Machine-learning estimates, not calculations

ML-r2SCAN gives migration of interstitial palladium in ZrO2 in P21/c (monoclinic, charge +4) an energy barrier for diffusion (excluding formation) of 3.39 eV.
ML-HSE06 gives interstitial Sb diffusion in AlN in P63mc (wurtzite, charge +5) a rate-limiting migration barrier of 3.16 eV.